ML-DD-RSH-CAM predicts that a lithium atom occupying a beryllium lattice site in Be2TeS (#122) (remark: further charges may be stable) has an ε(0/−) − Ev of 0.63 eV.
ML-DFT-HSE06 gives Li on Zn's site in Ag2ZnSnS4 (I-42m) (remark: further charges may be stable) an ε(0/−) − Ev of 0.07 eV.